Throughout this document, values are a machine-learned model's estimates of what the named functional would produce, not calculations or measurements. Some random noise has been added.

For Au(001) in contact with Ga2O3(010) (β-gallia structure) across an interface containing Cl at 8.0 atoms per nm² (remark: this method failed a lab check: a work of adhesion's change between two substrates), the relaxed interfacial work of separation expected from surrogate r2SCAN+rVV10 is 0.5 J/m2.
For a system consisting of the Au(111)/Ga2O3(11-20) (corundum structure) boundary decorated with 3.9 atoms of N per square nanometre (remark: this method failed a lab check: a work of adhesion's change between two substrates), the surrogate r2SCAN+rVV10 work of separation (relaxed separated slabs minus the joined interface, per unit area, with the impurity on its preferred side) is 0.7 J/m2.
The predicted relaxed film-substrate work of separation for Pt3Sn(111) bonded to S-ended Ti2SC(0001) (211 MAX structure) with a sheet density of 8.7e14 Mn atoms per cm² in between (remark: this method has passed no lab check, and failed one on pairs that react), using surrogate r2SCAN+rVV10, is about 3.4 J/m2.
The entry for the Au(001)/OsO2(110) (rutile structure) boundary decorated with Cl at 2/3 monolayer coverage (remark: this method has passed no lab check, and failed one on pairs that react) records the surrogate r2SCAN+rVV10 relaxed separation energy per unit area as about 1.3 J/m².
The surrogate HSE06 result for the binding energy (energy released when two neutral defects form a neutral pair) of the first-neighbour pair formed by H substituting for O and interstitial Na in α-Al2O3 is 3.3 eV.
According to surrogate r2SCAN+rVV10, the relaxed work of separation (cost per unit area of detaching the film, with the impurity on the more favourable face) for the Fe(110)/ZrO2(001) (baddeleyite structure) interface after the addition of Cl at an areal density of 13.0 nm^-2 (remark: this method failed a lab check: a work of adhesion's change between two substrates) equals 0.5 J/m².
Note that the surrogate HSE06 vacancy-dopant cluster binding energy (amount by which the neutral cluster lies below all its isolated neutral parts) for the BBe2V complex in Ge is 1.6 eV.
Note that the surrogate HSE06 binding energy (separated minus paired, all defects neutral) for a defect pair in Si (Fd-3m) with Mg substituting for Si next to Re occupying one Si site is 0.9 eV.
For the 1NN complex of one Si atom in place of a host Zn atom with a single Cr interstitial in zinc-blende ZnSe, the surrogate HSE06 pair dissociation energy (energy needed to split the neutral pair into isolated neutral defects) is about 0.74 eV.
For the Ag(111)-on-VSi2(11-21) (C40 structure) interface carrying an amount of Cl equivalent to 0.57 ML (remark: not checked against measurements), the relaxed film-substrate work of separation at the surrogate r2SCAN level of theory is 0.4 J/m2.
Going by surrogate r2SCAN, the dopant segregation energy (best interface site relative to the semiconductor interior, negative if the interface is preferred) for the Te-on-Si substitution at the Si(001) face beneath a layer of NbCr2 (remark: an idealized interface) should be -2.2 eV.
The work of separation (relaxed separated slabs minus the joined interface, per unit area, with the impurity on its preferred side) for the Al(111)/B-ended AlB2(0001) (aluminium diboride structure) stack with 3/4 ML of H between the layers (remark: this method has passed no lab check, and failed one on pairs that react), according to surrogate r2SCAN+rVV10, is 1.12 J/m².
If you need the defect-pair binding energy for a defect pair in monolayer MoS2 with an extra Pd atom on the monolayer next to the Mo monovacancy (remark: all defects neutral), surrogate HSE06 gives 4.16 eV.
Within surrogate HSE06, the association energy (energy released on pairing, with all species neutral) for Li at a site normally held by Ga and Sc substituting for Ga on neighbouring sites in In0.5Ga0.5As, with In and Ga in alternate (001) planes (the real alloy is mostly random) comes to 0.7 eV.
Here the work of separation after relaxation for a layer of Pt(111) on a substrate of O-ended delafossite-type PtCoO2(0001) with an amount of B equivalent to 3/4 ML sandwiched between them (remark: not checked against measurements) is given by surrogate r2SCAN as 4.1 J/m2.
The surrogate r2SCAN value of the interface segregation energy for an interstitial Ni atom at the Os/Si(110) interface (remark: an idealized interface) is -1.56 eV.
When a single Ga atom replacing Si at the plane of contact between TiCr2 and Si(111) (remark: an idealized interface) is treated with surrogate r2SCAN, the segregation energy (minimum dopant energy over interface sites minus its energy within the semiconductor) is -0.57 eV.
